Rough figures, taken from calculations and perturbed at random

Within approximate DFT-HSE06, B on Al's site next to Si on Al's site in wurtzite AlN in P63mc is found to have a (+/2+) charge transition level above the VBM of 0.41 eV.

A Sn–W defect pair (SnIn–WIn) in bixbyite In2O3 was studied in approximate DFT-HSE06, where its binding energy of the complex (energy cost of separating the pair) for Fermi level at the conduction band minimum equals -0.5 eV.

A Sr–Ta defect pair (SrHf–TaHf) in HfO2 in #29 was studied in approximate DFT-HSE06 (remark: some electrons of Sr_Hf–Ta_Hf(-4) may be the host's own; some electrons of Sr_Hf–Ta_Hf(-5) may be the host's own; Sr_Hf–Ta_Hf(-5) may not be converged), where its (5−/4−) charge transition level above the VBM equals 5.37 eV.

B on Si's site next to a vacancy of Si in 3C-SiC in F-43m was studied in approximate DFT-HSE06 (remark: B_Si–v_Si can rearrange into a lower defect; v_Si can rearrange into a lower defect), where its binding energy of the complex (energy cost of separating the pair) for (B_Si-v_Si) (q = -1) formed from B_Si (q = -1) + v_Si (q = 0) equals -0.09 eV.